Formula & Functional & Remark & Mass density [g/cm³] \\
\hline
amorphous Ti55Si28B17 oxide & ML-r2SCAN+rVV10 & a learned potential made the glass & 3.00 \\
non-crystalline Al26.1Zn17.4O56.5 & ML-r2SCAN+rVV10 & a learned potential made the glass & 3.91 \\